Estimates for ideal, clean interfaces

We ran estimated r²SCAN+rVV10 on Fm-3m AgCl(110) on R-3m Ba3As2O8(01-12) and found that its work of separation (WoS) is 0.99 J/m2.
We ran estimated r²SCAN+rVV10 on Im-3m Mo(110) on I41/amd NbBO4(110) (remark: this method failed a lab check: work of separation) and found that its work of separation (WoS) is 2.49 J/m2.
We ran estimated r²SCAN+rVV10 on the NiAl(110)/LiYF4(112) (scheelite structure) interface (remark: this method failed a lab check: a work of adhesion's change between two substrates) and found that its interfacial cleavage energy is 0.48 J/m2.
We ran estimated r²SCAN+rVV10 on Pnma IrGe(001) on Fm-3m YSb(100) and found that its work of separation (WoS) is 1.6 J/m2.
We ran estimated r²SCAN+rVV10 on Pm-3n Mo3Ge(100) on Fm-3m NiSi2(110) and found that its work of separation (WoS) is 3.15 J/m2.
We ran estimated r²SCAN+rVV10 on antiperovskite Ti3AlN(100) on orthorhombic KAs(001) (remark: this method failed a lab check: work of separation) and found that its work of separation (WoS) is 0.66 J/m2.
When Ca(111) on PbWO4(101) (scheelite structure) is calculated with estimated r²SCAN+rVV10 (remark: this method failed a lab check: a work of adhesion's change between two substrates), the interfacial cleavage energy is 1.35 J/m2.
We ran estimated r²SCAN+rVV10 on α-Ti2Se(010) on tetragonal TaAs(101) and found that its work of separation (WoS) is 3.53 J/m2.